# Machine-learning estimates for materials that may not exist

La2FeVO6 (P21/c) | ML-r2SCAN+U (remark: without LO-TO splitting) | highest zone-center phonon 661 cm-1
Pd3Sb (Pm-3m) | ML-r²SCAN (remark: without LO-TO splitting) | highest zone-center phonon 177 cm-1